Estimates, from a fitted model

For each compound: ML-estimated band-gap energy [eV]; ML-estimated Debye temperature [K]; ML-estimated Young modulus [GPa]
Tb₀.₃Y₁.₇S₃ = 2.4 314 90
NaCdSb = 0.50 179 34
Cd₀.₉₇Zn₀.₀₃Te = 1.5 161 39
Te3AsH7S4F14 = 3.6 184 16
Fe₀.₈Co₀.₂N (#166) = 0.63 501 180
Yb₄BSbS₃ = 0.9 250 100
NaY₀.₉₄Sc₀.₀₆O₂ = 6.2 511 150
ScP2NO5 = 5.4 569 120